Formula	Symmetry	System	Functional	Migration barrier [eV]
RhNi₂	Immm	Ni vacancy migration, path: the easiest	ML-r²SCAN on a learned potential's paths	1.09
RbC₆O₃NH₂Cl₂	P1̄	diffusion of interstitial Rb, ion charge: 1, path: the easiest	ML-r²SCAN+rVV10 on a learned potential's paths	0.47
CaLa₂Ag₉	R3̄m	La vacancy migration, path: the easiest	ML-r²SCAN on a learned potential's paths	1.16
manganese diboride	P6/mmm	B vacancy migration, path: the easiest	ML-r²SCAN on a learned potential's paths	0.86
RuCu₇	Fm3̄m	diffusion of interstitial Cu, path: the easiest	ML-r²SCAN on a learned potential's paths	0.21
Cu₂CoSiO₄	I4̄2m	Cu vacancy migration, ion charge: 1, path: the easiest	ML-HSE06 on a learned potential's paths	0.43
HgBeTe₂	P2/c	diffusion of interstitial Te, path: the easiest	ML-HSE06 on a learned potential's paths	0.24
ZnTe	F-43m	Zn migration by the vacancy mechanism, path: the easiest	ML-r²SCAN+rVV10 on a learned potential's paths	1.24
lithium chlorosulfonate	C2/m	O vacancy migration, ion charge: -2, path: the easiest	ML-HSE06 on a learned potential's paths	0.55
Zr₂Ge	I4/mcm	Zr vacancy migration, path: the easiest	ML-r²SCAN on a learned potential's paths	1.68
CaRuIn2	Cmcm	Ca migration by the vacancy mechanism, path: the easiest	ML-r²SCAN on a learned potential's paths	1.10
Sr₃SmRhO₆	R3̄c	Sr vacancy migration, ion charge: 2, path: the easiest	ML-HSE06 on a learned potential's paths	1.60
LiThIn3ICl9	R3	Li migration by the interstitial mechanism, path: the easiest	ML-r²SCAN+rVV10 on a learned potential's paths	0.40
aeschynite-type calcium metaniobate	-	O vacancy migration, ion charge: -2, path: the easiest	ML-r²SCAN on a learned potential's paths	0.83
BaIn2Si3O10	P21/m	O migration by the vacancy mechanism, charge: -2, path: the easiest	ML-r²SCAN on a learned potential's paths	0.88
SrGa₂GeO₆	C2/c	O vacancy migration, ion charge: -2, path: the easiest	ML-HSE06 on a learned potential's paths	0.70
NbAs	I41md	As migration by the interstitial mechanism, path: the easiest	ML-r²SCAN on a learned potential's paths	0.76
Co13Ge3	Pm-3m	Ge migration by the vacancy mechanism, path: the easiest	ML-r²SCAN on a learned potential's paths	1.07
ScSbTe₃	P2/m	Sc vacancy migration, ion charge: 3, path: the easiest	ML-r²SCAN+rVV10 on a learned potential's paths	1.47
BiV₃O₉	P2₁/m	Bi vacancy migration, ion charge: 3, path: the easiest	ML-HSE06 on a learned potential's paths	2.13
C17H15NNiO5S	P-1	O migration by the vacancy mechanism, charge: -2, path: the easiest	ML-r²SCAN on a learned potential's paths	1.21
BaScO(BO₃)	Pnma	Ba vacancy migration, ion charge: 2, path: the easiest	ML-HSE06 on a learned potential's paths	1.70
NaSb3O4Br2	Amm2	O migration by the vacancy mechanism, charge: -2, path: the easiest	ML-HSE06 on a learned potential's paths	0.44
MoSi2	R-3m	Si migration by the vacancy mechanism, path: the easiest	ML-r²SCAN on a learned potential's paths	0.43